A fitted model's guesses for known or invented materials.

compound  symmetry  case  method  remark  result
NdAg3S3  P42212  -  ML-r2SCAN  without LO-TO splitting  highest-frequency Γ mode without LO–TO splitting 314 1/cm
GaCd3TiTa3O14  R-3m  -  ML-r2SCAN+rVV10  -  enthalpy of formation -2.59 eV/atom
Hf5Ta2W2C9  P-3m1  -  ML-r2SCAN  -  G-modulus 219 GPa
Rh(111)–monolayer ZrS3 interface  -  -  ML-r2SCAN+rVV10 with HSE06 band edges  this method failed a lab check  Schottky barrier Φn 0.34 eV
YAuS2(10-10) surface  P63/mmc  -  ML-r2SCAN  -  E_vac − E_VBM 6.00 eV
Ga2SiSn2O7  R-3  -  ML-r2SCAN+rVV10  -  predicted band-gap energy 3.14 eV
Pd2Zn11  I-43m  -  ML-r2SCAN  -  enthalpy of formation -0.24 eV/atom
Pb2(BO3)Br  P321  O on Br's site, in the growth that favours it most  ML-r2SCAN with HSE06 band edges  further charges may be stable  E_form (EF at midgap) 1.29 eV